N3 Nb1 V2 (#189) was studied in ML-r²SCAN, where its G equals 232 GPa.
Fe1 Mo11 Si24 (#166) was studied in ML-r²SCAN, where its G equals 168 GPa.